Approximate values from a learned model (not first-principles results):

At the ML-DFT-r2SCAN level, Au1 Cu1 La1 (space group P-6m2) shows an interband ε2 (1 eV) of 47.

At the ML-DFT-r2SCAN level, Al1 Ge1 La2 Rh2 (space group P-62m) shows an interband ε2 (1 eV) of 32.